Estimated by a model fitted to DFT

Mg3Sb2(10-11) [P-3m1]/Ag2BaSnSe4(010) [I222] junction by ML-predicted r2SCAN+rVV10 -> work of separation 0.43 J/m²